(211) ordered In<sub>0.75</sub>Al<sub>0.25</sub>P surface (space group I-42m) by ML-r2SCAN+rVV10 -> surface energy 1.08 J/m2
Ta<sub>4</sub>Th<sub>5</sub>SiS<sub>5</sub> (space group Amm2) by ML-DFT (r2SCAN) -> phonon-limited resistivity at 300 K 58 μΩ cm
interface between Bi(0001) and rock salt-structured NbN(110) by ML-r2SCAN+rVV10 (remark: this method failed a lab check) -> work of separation 1.28 J/m²
(01-11) GaAl<sub>2</sub>B<sub>12</sub>P<sub>12</sub>N<sub>3</sub> surface (space group R3m) by an ML model of the study of adsorption in HSE06+D4 (starting from r2SCAN's structures) -> adsorption energy of S by HSE06+D4 -1.46 eV
CdH<sub>6</sub>N<sub>2</sub>F<sub>2</sub> (space group Cc), cadmium vacancy (V<sub>Cd</sub>) by ML-r2SCAN with HSE06 band edges (remark: further charges may be stable) -> transition level above valence band (0/-1) 2.08 eV
Sr4NiO4(OH)2 (space group R-3m), (0001) surface by ML-r2SCAN+U+rVV10 -> surface energy 0.38 J/m2
HfRb<sub>2</sub>Cl<sub>6</sub> (space group Fm-3m) by ML-r2SCAN+rVV10 -> hole mass 1.89 m_e
Zn<sub>2</sub>GeO<sub>3</sub> (space group Pm) by ML-r2SCAN+U+rVV10 -> predicted band gap 2.08 eV